These calculated values have been blurred a little, so none is exact

Calculations on the nearest-neighbour configuration of As substituting for Si and one S atom in place of a host C atom in 4H-SiC with approximate HSE06 yield an association energy for As_Si(+1) + S_C(+2) → As_Si–S_C(+3) of -1.39 eV.

Calculations on Sr on Hf's site next to a vacancy of O in polar orthorhombic HfO2 with approximate HSE06 yield a binding energy (positive if they attract) (Sr_Hf(-2) + v_O(-2) → Sr_Hf–v_O(-4)) of 0.35 eV.